| Crystal | Symmetry | Functional | sum of IR intensities [km/mol] |
|---|---|---|---|
| MgGaAlSnAs4 | Pc | ML-r²SCAN | 2019 |
| La4Zr3O12 | P1 | ML-r²SCAN | 20883 |
| KNa2Ga2(BO3)3 | P2/c | ML-r²SCAN | 9850 |
| AlGeCN | P3m1 | ML-r²SCAN | 4376 |
| BaYCuSeS2 | Cmcm | ML-r²SCAN | 1982 |
| ZnGa2SiAs4 | P-1 | ML-r2SCAN+rVV10 and r2SCAN | 1542 |
| Cs2AsSe4 | C2/m | ML-r2SCAN+rVV10 and r2SCAN | 567 |
| Cs2Te2 | Pbam | ML-r2SCAN+rVV10 and r2SCAN | 166 |
| Na2TiF6 | P-3m1 | ML-r²SCAN | 2736 |
| MgCd3Te4 | I-42m | ML-r²SCAN | 1215 |
| K2Ti4O9 | C2/m | ML-r²SCAN | 20183 |
| KGaSiO4 | P21 | ML-r²SCAN | 3970 |
| LiCaMoO4Cl | P21/m | ML-r2SCAN+U and HSE06 | 4279 |
| Bi4Zr3O12 | R-3m | ML-r²SCAN | 27397 |
| Ag2GaBTe4 | I-4 | ML-r²SCAN | 1433 |
| HgZnSe2 | P-4m2 | ML-r²SCAN | 796 |